Output of a DFT surrogate for possibly hypothetical materials (not first-principles results)

compound  symmetry  functional  result
monoclinic PtCuF6 (platinum copper fluoride)  C2/m  ML-r2SCAN+rVV10  hole mass 7.4 m_e
Na2O(SeN2)  R-3m  ML-DFT-r2SCAN  hole mass 3.6 m_e
triclinic Al7Bi9TeS23  P1  ML-HSE06 with spin-orbit coupling where it matters, averaged at 300 K, over all directions  mean hole mass in HSE06 2.42 mₑ
monoclinic Tl3Ga3Ag6Te4Se6S2  C2/c  ML-r2SCAN+rVV10, without spin-orbit coupling, averaged at 300 K, over all directions  mean hole mass 0.87 mₑ
LiY2AgTe4  P2/m  ML-r2SCAN+rVV10  hole mass 0.44 m_e
rhombohedral Rb3AgMg2Cl8 (rubidium silver magnesium chloride)  R3  ML-r2SCAN+rVV10  hole mass 7.7 m_e
Li4AlSc3O8  R-3m  ML-DFT-r2SCAN  hole mass 1.85 m_e
monoclinic SrGa2As2 (strontium gallium arsenide)  P2/m  ML-DFT-r2SCAN  hole mass 0.33 m_e
C4H12BrN  P4/nmm  ML-r2SCAN+rVV10  hole mass 7.5 m_e
orthorhombic Ga3ONTe2  Pnma  ML-DFT-r2SCAN  hole mass 0.52 m_e
orthorhombic Ba2MoN4O2F8  Pbam  ML-r2SCAN+rVV10  hole mass 16.3 m_e
CaRuCl6  R-3  ML-r2SCAN+rVV10  hole mass 8.0 m_e
trigonal Na3Ac(BO3)2  P-3m1  ML-DFT-r2SCAN  hole mass 2.51 m_e
triclinic Hf12O23 (hafnium oxide)  P1  ML-DFT-r2SCAN  hole mass 4.7 m_e
NaAlBa2F8  P-1  ML-DFT-r2SCAN  hole mass 13.0 m_e
monoclinic LiCo2O4 (lithium cobalt oxide)  P2_1/m  ML-r2SCAN+U  hole mass 2.88 m_e